Calculated results with some random noise added

approximate HSE06 gives a Ga_Al substitution in α-Al2O3 (R-3c) (remark: some electrons of Ga_Al(-2) may be the host's own) a 0/-2 ionization level above the VBM of 7.58 eV.